Machine-learning estimates for real and hypothetical materials.

Calculations on Li3In3HfS8 in R-3m, no. 166 with ML-r2SCAN yield an estimated band gap with SOC of 1.8 eV.